# A fitted model's guesses for materials that may not exist (not first-principles results)

Formula, Space group, Functional, "Isotope-pure κ_ph at room temperature, averaged over directions (BTE, r2SCAN) [W/(m K)]"
CoP2, P2_1/c, ML-r2SCAN meta-GGA, 55